Approximate values from a learned model for real and hypothetical materials:

Calculations on the Ni (111)/monolayer α-In<sub>2</sub>Se<sub>3</sub> (tetrahedral In down) junction with ML-r2SCAN+rVV10 yield a unrelaxed work of separation of 1.28 J/m².
Calculations on the Al (111)/monolayer MoSSe (Se side down) junction with ML-r2SCAN+rVV10 yield a unrelaxed work of separation of 0.41 J/m².